Neural-network predictions.

Compound; Symmetry; Functional; E_coh [eV/atom]
tetragonal La8 Sb1 Sn5; #82; ML-r2SCAN meta-GGA; 4.58
NdAl6P4; P6/mmm; ML-r2SCAN meta-GGA; 4.15
monoclinic C₁₂H₆O₂S₂; #14; ML-r2SCAN+rVV10; 5.42
CuSe; P42/m; ML-r2SCAN+rVV10; 3.57
LiTlMgF4; P21/m; ML-r2SCAN+rVV10; 4.41
cubic Mn6 N1 W6; #227; ML-r2SCAN meta-GGA; 5.60
monoclinic Cs2 F6 In1 K1; #14; ML-r2SCAN meta-GGA; 4.01
tetragonal La2 S4 Zn1; #141; ML-r2SCAN meta-GGA; 5.03